Estimates, from a fitted model

Columns: ML-estimated E_g [electron-volts]; ML-estimated Young's modulus [GPa]; ML-estimated θ_D [K]; ML-estimated average volume per atom [Å³]
CuAlTe1.8O0.2 1.76 64 230 25.1
SrCa0.05Zn1.95Sb2 0.22 45.4 220 27.0
Br6SeTl2 [P4/mnc] 2.07 21.3 120 31.4
AsOYbZn 1.28 99 270 16.70
MgSe6Si2Tl4 1.79 29.4 140 27.1
O6Pb4Se 3.14 38.8 170 18.58
Rb6PtSe2S2 1.70 24.8 150 34.6
Rb4V2S4O3 1.81 27.2 190 25.2